Estimates for ideal, clean interfaces

Im-3m Mo(100) on P63/mmc C(0001) was studied in ML-r2SCAN+rVV10, where its work of separation equals 1.65 J/m^2.